Estimates, from a fitted model

Columns: ML-estimated polycrystalline Young's modulus [GPa]; ML-estimated melting point T_m [K]
Ge$_{2}$Ru (Pmmn) = 223 1492
Cu$_{2}$Sn$_{0.45}$Si$_{0.55}$S$_{3}$ = 80 1167
Pr0.6Dy0.4 = 43.8 1261
La$_{2}$Ti$_{3}$C$_{3}$N$_{2}$ = 226 2256
Ti$_{0.5}$Zr$_{0.5}$B$_{2}$ = 547 3367
BaTi4Zn3O12 = 207 1661
GeW$_{2}$ = 284 2180
Nd$_{2}$OSe$_{2}$ = 91 1828